Calculated results with some random noise added

{"formula": "LaAlO3", "sg": "R-3c", "case": "-2 state of the interstitial C atom, rhombohedral", "xc": "approximate HSE06", "migration barrier (in all three dimensions) [eV]": 2.26}
{"formula": "Ge", "case": "interstitial S atom in the 0 charge state, diamond-cubic", "xc": "approximate HSE06", "migration enthalpy (in all three dimensions) [eV]": 1.55}
{"formula": "rutile germanium dioxide", "case": "interstitial vanadium diffusion, doubly positive, unpaired electrons: 3", "xc": "approximate DFT (r2SCAN)", "migration barrier height along [0 0 1] [eV]": 1.18}
{"formula": "Hf0.5Zr0.5O2 in hafnia's polar orthorhombic form, with Hf and Zr in alternate (001) planes", "case": "Ga atom at an interstitial site with charge +1", "xc": "approximate r2SCAN", "rate-limiting migration barrier (along [1 0 0]) [eV]": 1.38}
{"formula": "Sc2O3", "sg": "Ia-3", "case": "Pd migration by the interstitial mechanism, bixbyite, charge 0", "xc": "approximate HSE06", "migration energy (in all three dimensions) [eV]": 0.81}
{"formula": "bulk 2H-MoS2", "case": "mobile interstitial Ar in the 0 charge state", "xc": "approximate r2SCAN", "remark": "r2SCAN's barrier changed by -0.35 eV from the smaller supercell to the larger, so it may not be converged in the cell's size", "migration barrier (within the (0 0 1) plane) [eV]": 1.23}
{"formula": "Ag", "case": "Ni_Ag-V_Ag pair, fcc", "xc": "approximate r2SCAN", "energy barrier for diffusion (excluding formation) (in all three dimensions) [eV]": 0.81}
{"formula": "CaF2", "case": "-2 state of vacancy-assisted Mg on Ca sites (with V_Ca), fluorite-type", "xc": "approximate r2SCAN", "migration enthalpy (in all three dimensions) [eV]": 1.85}
{"formula": "GaSb", "sg": "F-43m", "case": "-2 state of Si(Ga) diffusing via V(Ga), zinc-blende", "xc": "approximate r2SCAN", "rate-limiting migration barrier (in all three dimensions) [eV]": 2.24}
{"formula": "fcc Ir", "case": "B interstitial", "xc": "approximate r2SCAN", "energy barrier for diffusion (excluding formation) (in all three dimensions) [eV]": 2.27}
{"formula": "ZnTe", "case": "Ca on Zn moving with a neighbouring V_Zn carrying total charge -2, zinc-blende", "xc": "approximate r2SCAN", "diffusion barrier (in all three dimensions) [eV]": 1.63}
{"formula": "BN", "sg": "F-43m", "case": "interstitial Cl carrying total charge -1, zinc-blende", "xc": "approximate HSE06", "remark": "The final single points moved r2SCAN's barrier by +0.13 eV, so it depends on the k-points, or on which electronic state a run finds; At the highest saddle the closed shell isn't the lowest electronic state; If the spin changes on the way, to 2 unpaired electrons, the barrier in r2SCAN in the smaller cell could be as low as 2.69 eV", "migration energy (in all three dimensions) [eV]": 2.86}